Surrogate-model predictions

{"formula": "Re (0001)/WB (112) (α-MoB structure)", "xc": "ML-estimated r²SCAN+rVV10", "remark": "this method has passed no lab check, and failed one on pairs that react", "work of separation [J/m²]": 4.99}
{"formula": "Sc (0001)/Ga-terminated Ti2GaC (0001) (211 MAX structure)", "xc": "ML-estimated r²SCAN+rVV10", "remark": "this method has passed no lab check, and failed one on pairs that react", "work of separation [J/m²]": 3.41}
{"formula": "hexagonal SrPd5 (10-10) covered by bcc Ta (110)", "xc": "ML-estimated r²SCAN+rVV10", "work of separation [J/m²]": 4.83}
{"formula": "tetragonal NbAs (001) covered by cubic FeRh (100)", "xc": "ML-estimated r²SCAN+rVV10", "work of separation [J/m²]": 4.39}
{"formula": "rock-salt InTe (100) covered by cubic BaNbO3 (100)", "xc": "ML-estimated r²SCAN+rVV10", "work of separation [J/m²]": 1.27}
{"formula": "hexagonal InGaO3 (0001) covered by cubic BAs (111)A", "xc": "ML-estimated r²SCAN+rVV10", "work of separation [J/m²]": 2.28}
{"formula": "cubic ZrRu (110) covered by bcc Nb (110)", "xc": "ML-estimated r²SCAN+rVV10", "work of separation [J/m²]": 4.9}
{"formula": "cubic GaP (111)B covered by Heusler Co2FeSi (111)", "xc": "ML-estimated r²SCAN+rVV10", "remark": "this method failed a lab check: work of separation", "work of separation [J/m²]": 3.9}
{"formula": "Fm-3m Au(100) on Fd-3m ZnFe2O4(100)", "xc": "ML-estimated r²SCAN+rVV10", "remark": "this method failed a lab check: work of separation", "work of separation [J/m²]": 1.37}
{"formula": "trigonal Ho2O2Se (0001) covered by cubic Li2Te (111)", "xc": "ML-estimated r²SCAN+rVV10", "work of separation [J/m²]": 0.5}
{"formula": "trigonal Hf2N2S (0001) covered by rhombohedral B6As (01-12)", "xc": "ML-estimated r²SCAN+rVV10", "work of separation [J/m²]": 1.96}
{"formula": "P-3m1 Ni2In3(01-11) on Pm-3m RbCaF3(110)", "xc": "ML-estimated r²SCAN+rVV10", "remark": "this method failed a lab check: work of separation", "work of separation [J/m²]": 0.57}